Estimates from a network trained on simulations for possibly hypothetical materials (not calculations)

FS4Ti3 in P1 by ML-r²SCAN+rVV10 -> predicted energy band gap 0.00 eV
AsINa6O5 in F-43m by ML-r²SCANh -> predicted energy band gap 3.56 eV
Au2GaMg7P2Pd12Rh3 in R3m by ML-r²SCAN -> predicted energy band gap 0.00 eV
BaSrCu3O6 in R3 by ML-r²SCAN -> predicted energy band gap 0.10 eV